A fitted model's guesses for real and hypothetical materials (not first-principles results).

Crystal  Functional  φBn [eV]
TiAl(101)/ThO2(110) interface  ML-r2SCAN+rVV10 with HSE06 band edges  2.01
V(110) on AlF3(10−10) (rhombohedral trifluoride structure)  ML-r2SCAN+rVV10 with HSE06 band edges  3.51
Ag(111) on PbF2(110) (fluorite structure)  ML-r2SCAN+rVV10 with HSE06 band edges  2.47
Tl(0001)/Zr-terminated CaZrO3(010) interface  ML-r2SCAN+rVV10 with HSE06 band edges  1.99